Machine-learned estimates follow: all values approximate what the named method would give, and none is a calculation or measurement. Some random noise has been added.

We consider Pt(111) in contact with rock salt-type VN(001) across an interface containing an amount of H equivalent to 0.64 ML (remark: this method has passed no lab check, and failed one on pairs that react), for which the ML-estimated r2SCAN+rVV10 work of adhesion (energy per area to part the interface into relaxed surfaces, leaving the impurity where the energy is lower) is 1.4 J/m2.
Within ML-estimated HSE06, the neutral-state binding energy for a single La atom replacing Si and the Mn interstitial in adjacent positions in the Si (Fd-3m) lattice comes to 1.9 eV.
The ML-estimated r2SCAN functional places the interfacial segregation energy (energy at the preferred interface site, taking the semiconductor interior as zero) for Ni at an interstitial site at the plane of contact between Au and Si(111) (remark: an idealized interface) at -1.0 eV.
Our ML-estimated HSE06 estimate of the defect-pair binding energy for interstitial Sc as a nearest neighbour of a single Ta interstitial in polar orthorhombic HfO2 (remark: all defects neutral) is about -0.9 eV.
ML-estimated HSE06 predicts the neutral binding energy (referenced to the two isolated neutral defects, positive if pairing is favoured) for F on the O sublattice and Cr substituting for La in adjacent positions in the La2O3 (P-3m1) lattice to be about 0.5 eV.
The pair stabilization energy (energy saved by combining two neutral defects into a neutral complex) for a complex of substitutional Ca on the La site and one Hf atom in an interstitial position at nearest-neighbour separation in rhombohedral LaAlO3, according to ML-estimated HSE06, is 6.2 eV.
Within ML-estimated HSE06, the sequential binding energy (energy with which the preformed neutral cluster holds one further neutral interstitial) for the defect in Si (Fd-3m) made by adding an extra Mo atom between lattice sites to the Sn4V cluster comes to 2.1 eV.
Going by ML-estimated HSE06, the pair binding energy (neutral charge states, negative if unbound) for one Ca atom in place of a host Si atom next to the Zr-on-Si substitution in β-Si3N4 should be -0.11 eV.
With the ML-estimated HSE06 functional, the complex binding energy (sum of the two neutral formation energies minus that of the neutral pair) for the nearest-neighbour configuration of F occupying one S site and the F interstitial in ZnS works out to 4.6 eV.
In this work, the relaxed separation energy per unit area for TiN(001) on ilmenite-type ZnTiO3(10-14) with O at 14.2 atoms per nm² between them (remark: this method failed a lab check: a work of adhesion's change between two substrates) at the ML-estimated r2SCAN+rVV10 level is about 0.7 J/m².
